Learned estimates of DFT results for possibly hypothetical materials (not calculations)

La substituting for Ba (La_Ba) in AgYBaSe3 (Cmcm) was studied in ML-r2SCAN+rVV10 with HSE06 band edges (remark: further charges may be stable), where its (+1/0) level relative to the valence band maximum equals 2.01 eV. Within ML-HSE06, Ge on Se's site in Zn2TeSe (Pna21) (remark: further charges may be stable) is found to have a (0/-1) level relative to the valence band maximum of 0.94 eV. Within ML-r2SCAN, MnCu3K2F12 (R-3m) is found to have an estimated band gap E_g of 0.06 eV. Within ML-r2SCAN, the (10-10) surface plane of gallium monophosphide (P63mc) (from the bulk band edges) is found to have an ionization energy of 5.36 eV. BaCu3Ga2Sb2O12 (Pn-3) (at 300 K) was studied in ML-r2SCAN, where its lattice contribution to thermal conductivity in the isotopically pure limit equals 10.3 W/m·K. VSO4F3 (P4/mmm) was studied in ML-r2SCAN+rVV10, where its hole effective mass equals 4.0 m_0. Interstitial S in CuBS2 (I-42d) (in the growth that favours it most) was studied in ML-r2SCAN with HSE06 band edges (remark: further charges may be stable), where its formation energy with the Fermi level at midgap equals 4.24 eV. Within ML-r2SCAN, Zr4GaN5 (C2/m) is found to have a ΔE_f of -1.58 eV atom⁻¹.